Predictions of a model fitted to DFT for materials that may not exist (not calculations).

## CaPtSi2O7 [Cmcm], neutral Ca vacancy, Ca-rich
ML-DFT (r2SCAN) results
E_form: 9.53 eV

## Sc2Cr3O12 [Fmm2]
ML-r²SCAN+rVV10 results
effective mass of holes: 9.2 m₀